Rough figures, taken from calculations and perturbed at random.

Applied to Si migration by the interstitial mechanism in HfO2 (Pca21, polar orthorhombic, charge +4), approximate r²SCAN gives the upper bound on the migration barrier (within the (0 1 0) plane) as 2.2 eV.
As for La migration by the interstitial mechanism in AlN (P63mc, wurtzite, charge +3) (remark: In r2SCAN a form with the displaced host atom further from the guest, or the host further rearranged, lies up to 1.0 eV below the lowest compact form), the upper bound on the migration barrier (in all three dimensions) with approximate r²SCAN comes out at about 2.0 eV.
This section concerns the Ge/Si(110) heterojunction with Cu incorporated interstitially at the interface (1.59×10¹⁴ per cm²) (remark: another sort of site lies lower), whose segregation energy (from the interior of Ge) in approximate HSE06 is -0.3 eV.
Note that the approximate r²SCAN migration barrier (within the (0 0 1) plane) for diffusion of interstitial ruthenium in wurtzite ZnO (P63mc, hexagonal, q=+2) (remark: At the highest saddle the closed shell isn't the lowest electronic state; If the spin changes on the way, to 4 unpaired electrons, the barrier in r2SCAN in the smaller cell could be as low as 1.13 eV; If the spin changes on the way, to 2 unpaired electrons, the barrier in r2SCAN could be as low as 1.01 eV; If the spin changes on the way, to 2 unpaired electrons, the barrier in HSE06 could be as low as 1.35 eV) is about 1.97 eV.
For a system consisting of the indium-nitrogen pair (In_Ga–N_O) in beta-Ga2O3, the approximate HSE06 metastable transition level below conduction band (+2/+1) is about 3.52 eV.
If you need the transition level above valence band (+1/-2) for the carbon-lithium pair (C_N–Li_Ga) in wurtzite GaN (P63mc, hexagonal) (remark: C_N–Li_Ga can rearrange into a lower defect), approximate r²SCAN gives 0.9 eV.
The approximate r²SCAN result for the segregation energy at the deepest site of Pd with Te in solid solution (700 K) is -0.97 eV.
The approximate r²SCAN prediction for the segregation energy (from the interior of AlAs) of AlAs on (001) GaAs with Bi substitution for As at the interface (0.78×10¹⁴ per cm²) is about -0.33 eV.
With approximate r²SCAN, the lowest energy found relative to the nearest pair (charge -4, 5.36 Å apart) for the strontium-vacancy pair (Sr_La–Vac_La) in rhombohedral LaAlO3 is about -0.2 eV.
Turning to the gallium-titanium pair (Ga_Hf–Ti_Hf) in ordered Hf0.5Zr0.5O2 (Pc, monoclinic, an ordered alloy), the approximate HSE06 binding energy (positive if they attract) (Fermi level at mid-gap) amounts to 0.0 eV.
For a substitutional gallium dopant at the amorphous-Ti0.50Si0.50-on-Si contact (wide sample 3, atomic layer 2, Si site 6, neighbouring atoms: 2 Ti and 4 Si), the segregation energy from the bulk at the approximate r2SCAN (VASP, relaxed) level of theory is -1.1 eV.
The approximate HSE06 functional places the transition level below conduction band (0/-1) for Mg on In's site in bixbyite In2O3 (Ia-3) at about 1.98 eV.
If approximate r²SCAN is used for the silicon-silicon pair (Si_Al–Si_Al) in zinc-blende AlAs, the resulting lowest energy found relative to the nearest pair (charge +2, 5.68 Å apart) is about -0.01 eV.
